Properties predicted by machine learning for known or invented materials (not calculations).

amorphous Ga29Bi26S25Si20 oxide / ML-r²SCAN+rVV10 (remark: a learned potential made the glass) / E-modulus: 53 GPa
amorphous La64Si36 oxynitride with 46% N / ML-r²SCAN+rVV10 (remark: a learned potential made the glass) / E-modulus: 89 GPa
amorphous SiB0.439C (2.362 g/cm3) / ML-r²SCAN+rVV10 (remark: a learned potential made the glass) / E-modulus: 200 GPa
amorphous In–Zn–Zr–O (28.1 at.% In, 8.1 at.% Zn, 4.5 at.% Zr and 59.3 at.% O) / ML-r²SCAN+rVV10 (remark: a learned potential made the glass) / E-modulus: 108 GPa
amorphous GaGeTeSe (atomic ratio Ga:Ge:Te:Se = 40:22:23:15) / ML-r²SCAN+rVV10 (remark: a learned potential made the glass) / E-modulus: 50 GPa
amorphous FeTaB (atomic ratio Fe:Ta:B = 65:11:24) / ML-r2SCAN meta-GGA (remark: a learned potential made the glass; the modulus is about 15% above a fully relaxed glass's) / E-modulus: 187 GPa
amorphous Hf74Mg26 oxynitride with 50% N / ML-r²SCAN+rVV10 (remark: a learned potential made the glass) / E-modulus: 155 GPa
amorphous Si21Se45Te34 / ML-r²SCAN+rVV10 (remark: a learned potential made the glass) / E-modulus: 14 GPa
amorphous La–Mg–O (32.3 at.% La, 9.6 at.% Mg and 58.1 at.% O) / ML-r²SCAN+rVV10 (remark: a learned potential made the glass) / E-modulus: 82 GPa
amorphous Sb22Ge14Se61Si3 / ML-r²SCAN+rVV10 (remark: a learned potential made the glass) / E-modulus: 17 GPa
amorphous B59P30Y11 oxide / ML-r²SCAN+rVV10 (remark: a learned potential made the glass) / E-modulus: 49 GPa
amorphous Ga–B–Si–Ge–O (14 at.% Ga, 12.9 at.% B, 7.2 at.% Si, 3.8 at.% Ge and 62.2 at.% O) / ML-r²SCAN+rVV10 (remark: a learned potential made the glass) / E-modulus: 57 GPa
amorphous Se90Cr10 oxide / ML-r²SCAN+rVV10 (remark: a learned potential made the glass) / E-modulus: 37 GPa
amorphous Si–Te–Al–Ge–O (13.4 at.% Si, 10.3 at.% Te, 6.5 at.% Al, 4.1 at.% Ge and 65.6 at.% O) / ML-r²SCAN+rVV10 (remark: a learned potential made the glass) / E-modulus: 57 GPa
amorphous AlCNH (atomic ratio Al:C:N:H = 25:23:27:25, 1.854 g/cm3) / ML-r²SCAN+rVV10 (remark: a learned potential made the glass) / E-modulus: 104 GPa
amorphous Hf78Al22 oxynitride with 42% N / ML-r²SCAN+rVV10 (remark: a learned potential made the glass) / E-modulus: 167 GPa
amorphous Hf–Ti–Al–O–N (15.8 at.% Hf, 13.5 at.% Ti, 8.3 at.% Al, 44.9 at.% O and 17.5 at.% N) / ML-r²SCAN+rVV10 (remark: a learned potential made the glass) / E-modulus: 158 GPa
amorphous FeHfB (atomic ratio Fe:Hf:B = 64:10:26) / ML-r2SCAN meta-GGA (remark: a learned potential made the glass; the modulus is about 15% above a fully relaxed glass's) / E-modulus: 177 GPa
amorphous Hf–Si–Zr–O (16.3 at.% Hf, 12.7 at.% Si, 4.3 at.% Zr and 66.7 at.% O) / ML-r²SCAN+rVV10 (remark: a learned potential made the glass) / E-modulus: 106 GPa
amorphous SiC:H (12 at.% Si, 55 at.% C and 33 at.% H, 1.587 g/cm3) / ML-r²SCAN+rVV10 (remark: a learned potential made the glass) / E-modulus: 64 GPa
amorphous Si–Sc–O–N (39 at.% Si, 2.1 at.% Sc, 14.7 at.% O and 44.2 at.% N) / ML-r²SCAN+rVV10 (remark: a learned potential made the glass) / E-modulus: 212 GPa
amorphous Hf–Ti–B–Ge–O (10.4 at.% Hf, 10.1 at.% Ti, 8 at.% B, 6.2 at.% Ge and 65.3 at.% O) / ML-r²SCAN+rVV10 (remark: a learned potential made the glass) / E-modulus: 96 GPa
amorphous B–Sr–Mg–O (25.7 at.% B, 13.9 at.% Sr, 3.9 at.% Mg and 56.4 at.% O) / ML-r²SCAN+rVV10 (remark: a learned potential made the glass) / E-modulus: 55 GPa
amorphous Zr–Ti–Y–Si–O (14 at.% Zr, 12.6 at.% Ti, 4.4 at.% Y, 3.1 at.% Si and 65.9 at.% O) / ML-r²SCAN+rVV10 (remark: a learned potential made the glass) / E-modulus: 123 GPa